Rough figures, taken from calculations and perturbed at random

{"formula": "monoclinic HfO2", "case": "W on the Hf site beside Ca in place of one Hf atom", "xc": "approximate HSE06", "binding energy of the -2 complex [eV]": 0.13}
{"formula": "monoclinic ZrO2", "sg": "P21/c", "case": "1NN complex of the H interstitial with a single H interstitial", "xc": "approximate HSE06", "binding energy (attraction positive) for H_i(-1) + H_i(-1) → H_i–H_i(-2) [eV]": -0.31}
{"formula": "HfSiO4", "sg": "I41/amd", "case": "Y in place of one Hf atom beside Si on the Hf site", "xc": "approximate HSE06", "-1/-2 thermodynamic level below the CBM [eV]": 1.5}
{"formula": "c-Si", "case": "In occupying one Si site in the first coordination shell of interstitial Cu", "xc": "approximate HSE06", "binding energy at E_F = the conduction band's bottom [eV]": 0.28}
{"formula": "MgO", "sg": "Fm3̄m", "case": "vanadium hopping between interstitial positions, rock-salt, q = +3, unpaired electrons: 2", "xc": "approximate DFT-r2SCAN", "remark": "In r2SCAN a form with the displaced host atom further from the guest, or the host further rearranged, lies up to 0.7 eV below the lowest compact form", "migration barrier in all three dimensions [eV]": 0.68}
{"formula": "4H-SiC", "case": "vacancy left by a missing Si atom immediately neighbouring F occupying one C site", "xc": "approximate HSE06", "transition level above valence band (0/-1) [eV]": 1.26}
{"formula": "α-Al2O3", "sg": "R-3c", "case": "substitutional N on the O sublattice paired with Zr in place of one Al atom", "xc": "approximate HSE06", "distance of the -1/-2 level below the conduction band [eV]": 0.22}
{"formula": "wurtzite GaN", "case": "In on Ga's site next to a vacancy of N", "xc": "approximate HSE06", "depth of the +2/+1 level below the CBM [eV]": 2.99}
{"formula": "wurtzite AlN", "sg": "P63mc", "case": "one Ca atom in place of a host Al atom adjacent to Zn substituting for Al", "xc": "approximate HSE06", "location of ε(0/-1) above the valence band edge [eV]": 1.18}
{"formula": "InGaZnO4", "sg": "P2/m", "case": "nearest-neighbour configuration of a vacancy on the Ga sublattice and Zn occupying one Ga site, an ordered alloy", "xc": "approximate HSE06", "remark": "Zn_Ga–v_Ga(-4) may not be converged; v_Ga can rearrange into a lower defect", "energy released by the reaction Zn_Ga(-1) + v_Ga(-3) → Zn_Ga–v_Ga(-4) [eV]": -0.95}
{"formula": "Ga2O3", "case": "Ti atom at an interstitial site [+4], β-phase", "xc": "approximate HSE06", "migration enthalpy (along [0 0 1]) [eV]": 1.17}
{"formula": "C", "sg": "Fd-3m", "case": "Si_C-V_C pair carrying total charge -2, diamond-cubic", "xc": "approximate r2SCAN", "diffusion barrier (in all three dimensions) [eV]": 7.7}